## Cd6(OH)O5Cl (P21/m)
ML-HSE06+D3 results
mass per unit volume: 6.69 g/cm³

## La6 Ru3 Te1 (P21/m, monoclinic)
ML-r²SCAN results
density of states at the Fermi level: 0.512 per eV per atom